Machine-learning estimates, not calculations

According to estimated r2SCAN+rVV10, F-43m NbFeSb(100) on R-3m KYS2(10-14) has a W_sep of 1.51 J m⁻².

According to estimated r2SCAN+rVV10, the molybdenum (110)–titanium disilicide (001) (C54 structure) interface (remark: this method has passed no lab check, and failed one on pairs that react) has a W_sep of 4.49 J m⁻².

At the estimated r2SCAN+rVV10 level, the thallium (0001)–potassium magnesium fluoride (110) (cubic perovskite type) interface (remark: this method failed a lab check: a work of adhesion's change between two substrates) shows a W_sep of 0.35 J m⁻².

According to estimated r2SCAN+rVV10, a dititanium carbide (111)/cadmium bromide (0001) junction (remark: this method failed a lab check: work of separation) has a W_sep of 2.02 J m⁻².

At the estimated r2SCAN+rVV10 level, a pentaniobium trisilicide (101)/lanthanum indate (110) junction (remark: this method failed a lab check: work of separation) shows a W_sep of 2.74 J m⁻².

According to estimated r2SCAN+rVV10, a dimolybdenum boride (001)/LaMg3 (100) junction has a W_sep of 3.18 J m⁻².

According to estimated r2SCAN+rVV10, an YCu5 (10-10)/Cu2SiSe3 (010) junction (remark: this method failed a lab check: work of separation) has a W_sep of 2.19 J m⁻².

According to estimated r2SCAN+rVV10, I4/mmm NbPd3(001) on P6/mmm TiB2(10-12) has a W_sep of 4.45 J m⁻².

At the estimated r2SCAN+rVV10 level, P6/mmm YGa2(0001) on Fd-3m LaNi2(110) shows a W_sep of 2.7 J m⁻².

At the estimated r2SCAN+rVV10 level, a TmMg (100)/HfW2 (110) junction shows a W_sep of 3.69 J m⁻².

At the estimated r2SCAN+rVV10 level, the calcium (001)–lanthanum gallate (010) (orthorhombic perovskite type) interface (remark: this method failed a lab check: a work of adhesion's change between two substrates) shows a W_sep of 3.36 J m⁻².

At the estimated r2SCAN+rVV10 level, a zirconium monogermanide (001)/Ti9Se2 (100) junction shows a W_sep of 3.3 J m⁻².

At the estimated r2SCAN+rVV10 level, an AlInAs2 (001) [zincblende (100)]/aluminum arsenide (110) junction shows a W_sep of 0.83 J m⁻².

At the estimated r2SCAN+rVV10 level, Pm-3m ThTe(110) on Pm-3m VTc(100) shows a W_sep of 3.33 J m⁻².

At the estimated r2SCAN+rVV10 level, a PdHg (110)/platinum monogermanide (011) junction shows a W_sep of 2.01 J m⁻².

According to estimated r2SCAN+rVV10, a tin telluride (110)/magnesium fluoride (110) junction has a W_sep of 0.39 J m⁻².

According to estimated r2SCAN+rVV10, a tantalum dioxide (110)/LiZn (111) junction has a W_sep of 1.31 J m⁻².

At the estimated r2SCAN+rVV10 level, Pm-3m MgAu(110) on P63/mmc Er(10-11) shows a W_sep of 2.34 J m⁻².

According to estimated r2SCAN+rVV10, a ruthenium aluminide (110)/ε-GaSe (0001) junction (remark: this method failed a lab check: work of separation) has a W_sep of 0.81 J m⁻².

At the estimated r2SCAN+rVV10 level, a Nb2Se3 (10-1)/barium stannate (110) junction (remark: this method failed a lab check: work of separation) shows a W_sep of 0.87 J m⁻².

At the estimated r2SCAN+rVV10 level, a platinum manganese (001)/CZTSe (100) junction (remark: this method failed a lab check: work of separation) shows a W_sep of 2.17 J m⁻².

According to estimated r2SCAN+rVV10, Pm-3m Ti3AlN(100) on R-3m RbLuSe2(0001) (remark: this method failed a lab check: work of separation) has a W_sep of 0.29 J m⁻².

At the estimated r2SCAN+rVV10 level, the tantalum (110)–bismuth oxide (−101) (bismite type) interface (remark: this method failed a lab check: a work of adhesion's change between two substrates) shows a W_sep of 2.68 J m⁻².

According to estimated r2SCAN+rVV10, a tungsten monoboride (001)/iron (110) junction has a W_sep of 5.15 J m⁻².